Machine-learning estimates for possibly hypothetical materials:

a-P17Se83 by ML-r2SCAN+rVV10 (remark: a learned potential made the glass) → E-modulus 13.0 GPa
amorphous Bi67W18Zr15 oxide by ML-r2SCAN+rVV10 (remark: a learned potential made the glass) → E-modulus 50.4 GPa